Values estimated by a neural network

Crystal  Space group  Case  Theory  Remark  Result
GaBaF5  P2_1/c, No. 14  Eu_Ba center  ML-r²SCAN with HSE06 band edges  further charges may be stable  (+/0) charge transition level above the VBM 4.29 eV
Sn4Sr6Te5S5  P3, No. 143  -  ML-r²SCAN+rVV10  -  G 20.5 GPa